Neither calculated nor measured, every value below is a machine-learned model's estimate of what the named method would find. Some random noise has been added.

For reference, the ML-estimated HSE06 binding energy (positive if they attract) (between neutral defects) for N on Si's site next to interstitial Ru in zinc-blende SiGe (F-43m, an ordered alloy) is 1.15 eV.
We consider sulfur on the Si sublattice at the interface of Si (001) with an overlayer of YPd3 (remark: an idealized interface), for which the ML-estimated r2SCAN dopant segregation energy is -2.2 eV.
Evaluating the binding energy Eb (neutral defects, positive = bound) for a zinc–manganese defect pair (Zn(Ge)–Mn(Si)) in zinc-blende Si0.5Ge0.5 (modeled as an ordered alloy) with ML-estimated HSE06 gives 0.6 eV.
Result for the Cu (111)/rock salt-type LiF (110) junction incorporating carbon at an areal density of 7.2 nm^-2 (remark: this method failed a lab check: a work of adhesion's change between two substrates), ML-estimated r²SCAN+rVV10 level, relaxed work of separation (cost per unit area of detaching the film, with the impurity on the more favourable face): 0.5 J m-2.
The ML-estimated r2SCAN value of the impurity-modified work of separation for the Tl (0001)/B-ended CuAl2-type W2B (001) junction incorporating 5.7 atoms/nm² of hydrogen (remark: not checked against measurements) is 0.8 J m-2.
When niobium at an interstitial site at the interface between Pt2Si and Si (111) (remark: an idealized interface) is treated with ML-estimated r2SCAN, the interface segregation energy is about -2.21 eV.
